Hf11Fe25Ge12 [P4/mmm], (201) surface | ML-DFT-r2SCAN | specific surface energy: 2.12 J m⁻²
largely disordered AgPb on amorphous HfSiO4 | ML-DFT-r2SCAN (remark: a learned potential made the glass; this method failed a lab check) | metal gate effective work function: 4.18 eV
LuScO3 [Pnma] | ML-DFT-HSE06 | electronic contribution to the dielectric constant: 4.07
Ge–Si0.9375Sn0.0625 heterointerface, (001) orientation, at the in-plane lattice constant of Si0.59375Ge0.40625 | ML-HSE06 with spin–orbit coupling (remark: this method failed a lab check) | VBO (first layer relative to the second layer): 0.76 eV
KLiBeCl4 [P21/m] | ML-DFT-r2SCAN | valence-band hole effective mass: 2.09 m_e
LaScO3–LaSc0.25Y0.75O3 heterointerface, (001) orientation, at the in-plane lattice constant of PbSn0.75Ti0.25O3 | an ML model of a dielectric-dependent hybrid with spin–orbit coupling (remark: this method failed a lab check) | VBO (first layer relative to the second layer): 0.02 eV
Ba5MgMn2Sn11O19 [Pm] | ML-DFT-r2SCAN | electron effective mass: 0.73 m_e
Pbam Bi2Al4O9(001) on F-43m InP(100), fit 2 | ML-r2SCAN+rVV10 with HSE06 band edges | VBO (film relative to the substrate): -1.82 eV
WPd in contact with ZrO2 | ML-DFT-r2SCAN (remark: a learned potential made the glass) | work of adhesion Wad for rigid separation: 1.68 J m⁻²
CaMgSnF6 [P21/m], (100) surface | ML-r2SCAN+rVV10 | IP: 6.36 eV
Sc2SiTe5(103) [P4/mmm] | ML-r2SCAN+rVV10 | specific surface energy: 0.27 J m⁻²
amorphous As12Ge12Se76 | ML-r2SCAN+rVV10 (remark: a learned potential made the glass) | formation energy: -0.06 eV atom⁻¹
Tb3Y21Co4Si7Ge [Amm2] | ML-r2SCAN+rVV10 | bulk modulus K: 66 GPa
Ti3Pt5 on GaAs(001) | ML-r2SCAN with HSE06 band edges (remark: this method failed a lab check) | Schottky barrier Φn: 0.58 eV
Al7S10 [P1] | ML-DFT-r2SCAN | electronic contribution to the dielectric constant: 4.47
RbAl2RhSe2S3 [P-3m1] | ML-G0W0 with spin-orbit coupling | predicted band gap: 2.61 eV
ScRe3Bi2O15 [P-1] | ML-r2SCAN+rVV10 | static dielectric constant κ: 14.8
La6Sc2In23Ag9Pt18 [I-4m2] | ML-DFT-r2SCAN | formation energy from the elements: -0.70 eV atom⁻¹
Y11NbRhF39 [P1], vacant Nb site (Va_Nb) | ML-DFT-HSE06 (remark: further charges may be stable) | transition level ε(−1/0) measured from the VBM: 1.47 eV
Ge–ZnSe0.9375Te0.0625 heterointerface, (001) orientation, at the in-plane lattice constant of Si0.03Ge0.97 | ML-HSE06 with spin–orbit coupling (remark: this method failed a lab check) | VBO (first layer relative to the second layer): 1.32 eV
CdGa2Se3(10-1) [C2/m] | ML-r2SCAN+rVV10 | IP: 5.67 eV
a-Al2O3–SiO2–Y2O3 (39.4 mol% Al2O3, 48.5 mol% SiO2, 12.1 mol% Y2O3) | ML-DFT-HSE06 (remark: a learned potential made the glass) | predicted bandgap with tail states: 5.57 eV
NaBiIn4S8 [R3m] | ML-r2SCAN+rVV10 | valence-band hole effective mass: 1.32 m_e
VBO2 [I-42d] | ML-DFT-r2SCAN | electronic contribution to the dielectric constant: 8.2